Please note that all values here are machine-learned estimates of the indicated method's results, not actual calculations or measurements. Some random noise has been added.

When a defect pair of substitutional cobalt and substitutional gallium in Si is treated with ML-estimated HSE06, the binding energy Eb (neutral pair from neutral constituents, positive = bound) is about 0.2 eV.
Based on ML-estimated HSE06, the binding energy Eb (energy cost of separating the pair) for neutral defects for the P–F complex (P_Zn–F_i) in zinc monoxide is estimated at about 3.35 eV.
We report the ML-estimated HSE06 E_bind (neutral defects, > 0 is attractive) for a pair made of a Mo-on-Sn substitution and a Co-on-Sn substitution (Mo(Sn)–Co(Sn)) in rutile tin dioxide as 1.0 eV.
The solute segregation energy (energy with the dopant at its preferred interface site less that with it in the semiconductor) obtained with ML-estimated r2SCAN for Se substituting for Si at an interface site in the Ti/SiGe(001) stack (remark: an idealized interface) is about -3.08 eV.
